In0.6875Ga0.3125As0.4375Sb0.5625/Ga0.5In0.5As heterostructure, (001) orientation, at the in-plane lattice constant of InP by ML-HSE06 + SOC (remark: this method failed a lab check) => hole barrier from the first layer into the second 0.7 eV
single-layer ZrSe2 in contact with TiC(100) by ML-r²SCAN+rVV10 => unrelaxed work of separation 0.5 J/m²
amorphous As50Sb29Se21 by ML-r²SCAN+rVV10 (remark: a learned potential made the glass) => density 5.3 g/cm³
Fm-3m Mg2Ge(111)/Fd-3m Ge(100) interface by ML-r²SCAN+rVV10 with HSE06 band edges => valence offset (film less substrate) -0.4 eV
rhombohedral Na3TlPa4O12 [R32] by ML-r²SCAN => mean electron effective mass 17 m_e
amorphous Zr0.73Ta0.27 alloy by ML-r²SCAN (remark: a learned potential made the glass) => density 8.7 g/cm³
a-B0.66Al0.34O1.5 by ML-r²SCAN (remark: a learned potential made the glass) => static dielectric constant 4.8
orthorhombic V6B [Pbcm] by ML-r²SCAN => predicted band gap 0.0 eV
triclinic Sb2SiS5(001) surface [P-1] by ML-r²SCAN+rVV10 => ionization energy 6.1 eV
monoclinic ZnSiO4H2 [C2] by ML-r²SCAN => hole mass 5 m_e
monoclinic Rh2MgNa2O6 [C2/m] by ML-r²SCAN => formation energy -1.6 eV/atom
Pm-3m BaNbO3(100)/Imma SiB3(110) by ML-r²SCAN+rVV10 (remark: this method failed a lab check) => work of separation 2.2 J/m²
monoclinic CuInAl6As4 [P21] by ML-r²SCAN (remark: without LO-TO splitting) => highest zone-center phonon frequency 369 cm-1
a-W0.63Mg0.37O2.26 by ML-r²SCAN+rVV10 (remark: a learned potential made the glass) => density 5.4 g/cm³
orthorhombic Ti6Mn2Ra7CaO24 [Amm2] by ML-r²SCAN+U => hole mass 2.1 m_e
orthorhombic Ga2GeO5 [Cmcm], Fe_Ga by ML-r²SCAN with HSE06 band edges (remark: further charges may be stable) => transition level above valence band (0/-1) 4.1 eV